This document contains no calculations or measurements, only machine-learned estimates of what each named method would give. Some random noise has been added.

We consider the Ag interstitial at the interface that Si(001) forms with a-AlO₁.₂₉N₀.₁₄ (remark: an idealized interface; a learned potential made the glass), for which the ML-r2SCAN dopant segregation energy is -0.9 eV.
System: Ru at an interstitial site at the interface of Rh₂Ge on Si(001) (remark: an idealized interface); functional: ML-r2SCAN; segregation energy: -2.30 eV.
In this work, the segregation energy (best interface site versus semiconductor bulk, negative values favour pile-up) for one Mg atom in place of a host Si atom located at the SiGe(001)/VRh₃ boundary (remark: an idealized interface) at the ML-r2SCAN level is about -1.8 eV.
For a system consisting of Pd at an interstitial site at the interface between Rh₂Sn (relaxed from COD 1522864) and Si(111) (remark: an idealized interface), the ML-r2SCAN segregation energy is -1.98 eV.
According to ML-r2SCAN, the interfacial segregation energy (energy at the preferred interface site, taking the semiconductor interior as zero) for the H_i defect located at the Si(110)/ScSn₂ boundary (remark: an idealized interface) equals -1.3 eV.
We report the ML-r2SCAN minimum segregation energy (interface minus semiconductor interior, at the most favourable site) for a substitutional Se atom at the buried interface of PdSi-covered Si(110) (remark: an idealized interface) as -1.9 eV.
The ML-r2SCAN result for the segregation energy (energy change on moving the dopant from inside the semiconductor to its most stable interface site) of interstitial C where VSi₂ meets Ge(111) (remark: an idealized interface) is about -3.56 eV.
Turning to Co at an interstitial site at the interface that Si(001) forms with a-La₀.₈Si₀.₂O₁.₆ (remark: an idealized interface; a learned potential made the glass), the ML-r2SCAN interfacial segregation energy amounts to -0.4 eV.
The ML-r2SCAN number for the minimum segregation energy (interface minus semiconductor interior, at the most favourable site) of Al on the Si sublattice at the interface that Si(110) forms with V₃Si (remark: an idealized interface) is -1.2 eV.
This section concerns the N-on-Si substitution at the boundary between Si(001) and a film of Y (remark: an idealized interface), whose best-site segregation energy in ML-r2SCAN is -3.8 eV.
The predicted bulk-to-interface transfer energy (dopant energy at the best interface site minus that in the semiconductor) for substitutional B on the Si site at the buried interface of Yb₃Ge₅ (AlB2 type with ordered vacancies)-covered Si(111) (remark: an idealized interface), using ML-r2SCAN, is -0.6 eV.
We report the ML-r2SCAN bulk-to-interface segregation energy for C occupying one Si site at the interface of Si(001) with an overlayer of a-Al₂Ti₂O₇ (remark: an idealized interface; a learned potential made the glass) as -1.2 eV.
Using ML-r2SCAN, we find that the interfacial segregation energy (energy at the preferred interface site, taking the semiconductor interior as zero) for the W interstitial at the interface of TaPt₂ on Si(001) (remark: an idealized interface) is -2.1 eV.
Our ML-r2SCAN estimate of the segregation energy per atom (most stable interface position minus a position inside the semiconductor) for the Zn_Si substitutional defect located at the Si₃Ge(001)/a-Ga₂O₃ boundary (remark: an idealized interface; a learned potential made the glass) is -1.11 eV.
Our ML-r2SCAN estimate of the interfacial dopant segregation energy for an extra Zn atom between lattice sites at the interface of SiGe(001) with an overlayer of CaSi (remark: an idealized interface) is -1.34 eV.
The ML-r2SCAN functional places the energy of segregation (dopant at the optimal interface site minus dopant in the semiconductor) for an interface between TiN (rock salt) and SiGe(001) containing the Mo_i defect (remark: an idealized interface) at about -1.31 eV.
With the ML-r2SCAN functional, the interface segregation energy (lowest-energy interface site minus semiconductor bulk site) for a single Li interstitial where GdSi meets Si(110) (remark: an idealized interface) works out to -0.15 eV.
